Estimates for ideal, clean interfaces

LuIr2(110) [Fd-3m]/FeNi3(110) [Pm-3m]
functional: ML-predicted r2SCAN+rVV10
interfacial work of separation: 4.08 J/m²

P63/mmc Pr(0001) on P-3m1 SrMg2Bi2(0001)
functional: ML-predicted r2SCAN+rVV10
remark: this method failed a lab check: work of separation
interfacial work of separation: 1.45 J/m²

LiTa3O8(110) [C2/c]/Ca2Ta2O7(110) [Fd-3m]
functional: ML-predicted r2SCAN+rVV10
interfacial work of separation: 0.64 J/m²

Fm-3m ScS(100) on Pm-3n Nb3Pt(100)
functional: ML-predicted r2SCAN+rVV10
interfacial work of separation: 2.35 J/m²

Ta3Al2C(110) [P4132]/ScAl3(110) [Pm-3m]
functional: ML-predicted r2SCAN+rVV10
interfacial work of separation: 3.53 J/m²

Pm-3m CsAu(100) on F-43m InP(110)
functional: ML-predicted r2SCAN+rVV10
interfacial work of separation: 0.91 J/m²

Pt3Si(110) [C2/m]/Pb(110) [Fm-3m]
functional: ML-predicted r2SCAN+rVV10
interfacial work of separation: 2.09 J/m²

HfB12(110) [Fm-3m]/TaRuSb(110) [F-43m]
functional: ML-predicted r2SCAN+rVV10
remark: this method failed a lab check: work of separation
interfacial work of separation: 3.71 J/m²

FeCo(110) [Pm-3m]/ScTe(10-10) [P63/mmc]
functional: ML-predicted r2SCAN+rVV10
interfacial work of separation: 1.44 J/m²

P63mc CdS(10-10) on Immm K2PtS2(011)
functional: ML-predicted r2SCAN+rVV10
interfacial work of separation: 0.46 J/m²

TbAs(100) [Fm-3m]/Na(110) [Im-3m]
functional: ML-predicted r2SCAN+rVV10
interfacial work of separation: 0.83 J/m²

W(110) [Im-3m]/ZnGeN2(010) [Pna21]
functional: ML-predicted r2SCAN+rVV10
remark: this method failed a lab check: work of separation
interfacial work of separation: 3.27 J/m²

I4/mcm Mo5Si3(100) on Fm-3m Ni(100)
functional: ML-predicted r2SCAN+rVV10
interfacial work of separation: 5.1 J/m²

Li(110) [Im-3m]/HfO2(110) [Pca21]
functional: ML-predicted r2SCAN+rVV10
remark: this method failed a lab check: work of separation
interfacial work of separation: 1.66 J/m²

Zr(0001) on C-ended W2C(110) (ζ-Fe2N structure)
functional: ML-predicted r2SCAN+rVV10
remark: this method has passed no lab check, and failed one on pairs that react
interfacial work of separation: 4.95 J/m²

TiS2(0001) [P-3m1]/CaF2(111) [Fm-3m]
functional: ML-predicted r2SCAN+rVV10
interfacial work of separation: 0.24 J/m²

Im-3m Mo(100) on P4/mmm TaRu(110)
functional: ML-predicted r2SCAN+rVV10
interfacial work of separation: 5.31 J/m²

W5Si3(110) [I4/mcm]/Pt3Ge2(100) [Pnma]
functional: ML-predicted r2SCAN+rVV10
interfacial work of separation: 4.19 J/m²

Immm Nb3B4(001) on Fm-3m Na2S(110)
functional: ML-predicted r2SCAN+rVV10
remark: this method failed a lab check: work of separation
interfacial work of separation: 1.12 J/m²

La(0001) [P63/mmc]/TaN(11-20) [P-6m2]
functional: ML-predicted r2SCAN+rVV10
interfacial work of separation: 3.04 J/m²

MoP(10-10) [P-6m2]/CdSnP2(110) [I-42d]
functional: ML-predicted r2SCAN+rVV10
remark: this method failed a lab check: work of separation
interfacial work of separation: 1.19 J/m²

CuInSe2(110) [I-42d]/CaWO4(112) [I41/a]
functional: ML-predicted r2SCAN+rVV10
interfacial work of separation: 0.39 J/m²

SiTe2(0001) [P-3m1]/MgAu(110) [Pm-3m]
functional: ML-predicted r2SCAN+rVV10
interfacial work of separation: 0.98 J/m²

NiAl(110)/C49-structured HfSi2(111)
functional: ML-predicted r2SCAN+rVV10
remark: this method has passed no lab check, and failed one on pairs that react
interfacial work of separation: 2.61 J/m²

Nb(110)/molybdenum disilicide-structured WSi2(001)
functional: ML-predicted r2SCAN+rVV10
remark: this method has passed no lab check, and failed one on pairs that react
interfacial work of separation: 4.42 J/m²

PrPt2(100) [Fd-3m]/MoSe2(0001) [P63/mmc]
functional: ML-predicted r2SCAN+rVV10
remark: this method failed a lab check: work of separation
interfacial work of separation: 0.94 J/m²

LaFeO3(110) [Pnma]/LaGaO3(110) [Pnma]
functional: ML-predicted r2SCAN+rVV10
interfacial work of separation: 3.25 J/m²

Gd2BiO2(101) [I4/mmm]/BaCu2S2(101) [Pnma]
functional: ML-predicted r2SCAN+rVV10
remark: this method failed a lab check: work of separation
interfacial work of separation: 1.49 J/m²

F-43m GaP(110) on I4/mmm Ba2ZnN2(001)
functional: ML-predicted r2SCAN+rVV10
interfacial work of separation: 0.87 J/m²

Fe3O4(100) [Fd-3m]/Mn3Ga(001) [I4/mmm]
functional: ML-predicted r2SCAN+rVV10
interfacial work of separation: 2.59 J/m²

Ni3C(11-23) [R-3c]/ZnF2(100) [P42/mnm]
functional: ML-predicted r2SCAN+rVV10
remark: this method failed a lab check: work of separation
interfacial work of separation: 0.82 J/m²

Ti2AlN(10-10) [P63/mmc]/Nb2B3(010) [Cmcm]
functional: ML-predicted r2SCAN+rVV10
interfacial work of separation: 3.38 J/m²